# Machine-learning estimates (not first-principles results)

Q: What does an ML model of a dielectric-dependent hybrid + spin-orbit coupling give for SrTi0.25Ge0.75O3/SrSnO3 on PrScO3(001) (remark: this method failed a lab check)?
A: The electron barrier from the first layer into the second is -0.13 eV.

Q: What does ML-r2SCAN meta-GGA give for the Ba-Fe-Ni-Sn compound Ba8Fe3NiSn8 (space group P1, No. 1)?
A: The estimated band gap is 0.00 eV.

Task: estimate the ML-r2SCAN meta-GGA result for the hafnium vanadium cobalt silicide Hf6V7Co8Si9 (space group Pnma, No. 62).
Answer: phonon-limited resistivity at 300 K 154 μΩ cm

Task: estimate the ML-r2SCAN+rVV10 result for AlTaO4(001) on an Ag2ZnSnS4(001) substrate (remark: this method failed a lab check).
Answer: work of separation 0.39 J/m²

Task: estimate the ML-r2SCAN+rVV10 result for Ag2MnSiSe4 (space group Pmn21) (temperature: 300).
Answer: mean lattice thermal conductivity with one isotope of each element at 300 K by the Boltzmann equation in r2SCAN 0.53 W/(m K)

Task: estimate the ML-r2SCAN meta-GGA result for the (11-22) surface of BiZnIn (space group P63/mmc).
Answer: work function 4.09 eV

Q: What does ML-r2SCAN meta-GGA give for SrFe2O6 (space group P-31m)?
A: The electronic permittivity is 7.33.

Q: What does ML-r2SCAN+U give for Ba7Mg2Mn3V2O20 (space group R-3m)?
A: The hole mass is 5.7 m_e.

Q: What does ML-r2SCAN+rVV10 with HSE06 band edges give for trigonal GeO2(10-11) contacted by Ta2Ni(110) (remark: this method failed a lab check)?
A: The electron barrier is 0.25 eV.

Q: What does ML-r2SCAN+rVV10 give for amorphous Mg-Zr-Sc-O (cation ratio Mg:Zr:Sc = 46:41:13) (remark: a learned potential made the glass)?
A: The Young's modulus is 135 GPa.

Q: What does ML-r2SCAN+rVV10 give for the (11-1) Mn2SnB36Cl12O24 surface (space group Cm, No. 8)?
A: The surface energy is 0.29 J/m2.

Task: estimate the ML-r2SCAN meta-GGA result for the aluminum indium copper germanide Al8InCu4Ge7 (space group F-43m, No. 216).
Answer: plasma frequency 4.21 eV